Approximate values from a learned model for materials that may not exist (not first-principles results)

At the ML-r2SCAN+rVV10 with HSE06 band edges level, InGaP2(001) [zincblende (100)] deposited on Cu3TaS4(100) shows a valence offset (film less substrate) of 1.47 eV. According to ML-DFT (r2SCAN), a VZn3/GaSb(001) stack has an interface energy of 0.91 J/m². At the ML-hybrid DFT (HSE06) level, a substitutional Mo impurity at the Li site in Al3LiSb2Si in #156 (remark: further charges may be stable) shows a transition level above valence band (0/-1) of 0.78 eV. At the ML-DFT (r2SCAN) level, CrRh4Zn3 in #123 shows a plasma frequency of 3.56 eV. At the ML-r2SCAN+rVV10 level, P-3m1 Pr2O2S(0001) on P21/c HfO2(11-1) (remark: this method failed a lab check) shows a work of separation of 2.07 J/m². According to ML-r2SCAN+rVV10, a-Hf–Si–Sc–O (26.1 at.% Hf, 4.7 at.% Si, 3 at.% Sc and 66.2 at.% O) (remark: a learned potential made the glass) has a Young's modulus of 136 GPa. According to ML-DFT (r2SCAN), AlMgO4Sc in #11 has a formation energy of -3.36 eV/atom. According to an ML model of the study of a defect (r2SCAN+rVV10, against HSE06's band edges, with one trapped carrier's self-interaction removed), a substitutional As impurity at the Se site in O5PdSe2 in #15 (remark: further charges may be stable) has a defect's formation energy in mid-gap, under the growth that favours it of 1.13 eV.